| Formula | Symmetry | Method | Result |
|---|---|---|---|
| ScZrSb | P-62m | ML-r2SCAN | absorptive part of the interband relative permittivity at 1.5 eV 24.6 |
| Ba₂V₃O₈(OH) | P2₁/m | ML-r²SCAN+U shifted to the HSE06 gap | absorption coefficient at 589 nm from direct transitions 0.0 per μm |